Machine-learning estimates, not calculations

* VC(110)/Sc(0001) interface: ML-predicted r2SCAN+rVV10 (remark: this method has passed no lab check, and failed one on pairs that react) separation work 5.29 J/m2
* CoSi(100) on Mo3B2(100): ML-predicted r2SCAN+rVV10 ideal work of separation (W_sep) 4.31 J/m2
* Na(100) on hexagonal Co(10-10): ML-predicted r2SCAN+rVV10 ideal work of separation (W_sep) 1.57 J/m2
* Ta(100) on InSb(100): ML-predicted r2SCAN+rVV10 (remark: this method failed a lab check: work of separation) ideal work of separation (W_sep) 2.84 J/m2
* ThN(111) on NdMg2(111): ML-predicted r2SCAN+rVV10 ideal work of separation (W_sep) 2.71 J/m2
* Nb2Se3(10-1) on Sr3SiO5(110): ML-predicted r2SCAN+rVV10 (remark: this method failed a lab check: work of separation) ideal work of separation (W_sep) 0.99 J/m2
* P-3m1 Sb2Te(0001) on P-3m1 Ge2Sb2Te5(0001): ML-predicted r2SCAN+rVV10 (remark: this method failed a lab check: work of separation) ideal work of separation (W_sep) 0.36 J/m2
* ZrNi3(10-10) on AgAlS2(101): ML-predicted r2SCAN+rVV10 (remark: this method failed a lab check: work of separation) ideal work of separation (W_sep) 2.12 J/m2
* HgCdO2(100) on NaTlO2(10-14): ML-predicted r2SCAN+rVV10 ideal work of separation (W_sep) 1 J/m2
* F-43m ZnTe(110) on Pnma LaGaO3(100): ML-predicted r2SCAN+rVV10 ideal work of separation (W_sep) 0.69 J/m2
* Cd(10-11) on cubic BN(110): ML-predicted r2SCAN+rVV10 (remark: this method failed a lab check: work of separation) ideal work of separation (W_sep) 0.55 J/m2
* LaCd(100) on HfRu(111): ML-predicted r2SCAN+rVV10 ideal work of separation (W_sep) 3.8 J/m2